# Neural-network predictions for known or invented materials (not first-principles results)

AlSi$_{3}$ (001) [I-42d] | ML-r2SCAN | work function 4.63 eV
non-crystalline aluminum tin germanium oxide (Sn/(Al+Sn+Ge) = 0.35, Ge/(Al+Sn+Ge) = 0.07) | ML-r2SCAN+rVV10 (remark: a learned potential made the glass) | density 4.77 g/cm³
WYBaRbO$_{6}$ [F-43m], temperature: 300 | ML-r2SCAN | mean lattice thermal conductivity with one isotope of each element at 300 K by the Boltzmann equation in r2SCAN 3.9 W/(m K)
ZrTlKF$_{6}$ [P-31c] | ML-r2SCAN | shear modulus 8.0 GPa